According to ML-r²SCAN, ZrMo6O20 (space group C2/m, no. 12) has a compression modulus of 44.1 GPa. At the ML-r2SCAN+rVV10 level, Ba(110) on an anti-rutile-structured Ti2N(111) substrate (remark: this method failed a lab check) shows a work of separation (WoS) of 1.31 J m-2. At the ML model of a dielectric-dependent hybrid with spin–orbit coupling level, SrHf0.5Ti0.5O3/LaYO3 grown on SrTiO3(001) (remark: this method failed a lab check) shows a conduction band discontinuity ΔE_c (positive if higher in LaYO3) of 2.34 eV. According to ML-r2SCAN with HSE06's shift, melt-quenched amorphous La-Zr-Hf-O (cation ratio La:Zr:Hf = 44:42:14) (remark: a learned potential made the glass; this method failed a lab check) has a predicted Tauc-plot optical bandgap of 5.24 eV. At the ML-HSE level, TmAuW2O8 (space group P2/c, no. 13) (remark: 4f levels left out) shows a predicted band gap of 2.79 eV. According to ML-r²SCAN, Y2Pa2Al4CoSi3 (space group I4/mmm, no. 139) has a compression modulus of 106 GPa. According to ML-HSE, KNa2Cu3As2 (space group R-3m, no. 166) has a predicted band gap of 1.09 eV. At the ML-r²SCAN level, SrCuGaP2 (space group Imma, no. 74) shows a formation energy of -0.71 eV per atom. According to ML-r²SCAN, melt-quenched amorphous Si-Y-Ba-O (cation ratio Si:Y:Ba = 78:12:10) (remark: a learned potential made the glass) has a static dielectric constant of 6.39. According to ML-r²SCAN, Ba2Ag8S7 (space group Pmn21, no. 31) has an isotropic average of the lattice thermal conductivity tensor at 300 K without isotopic disorder (phonon Boltzmann equation, r2SCAN meta-GGA) of 0.38 W/m-K. According to ML-r²SCAN, LaSmN2 (space group I-42d) has a low-frequency dielectric constant of 21.4. According to ML-r²SCAN, V8AlGe2 (space group I41/amd, no. 141) has a formation energy of -0.28 eV per atom.